Values estimated by a neural network for materials that may not exist (not simulated directly).

Hf₆₅Sb₁₀Sn₂₅ metallic glass; ML-r²SCAN+rVV10 (remark: a learned potential made the glass); formation energy E_f: -0.24 eV atom⁻¹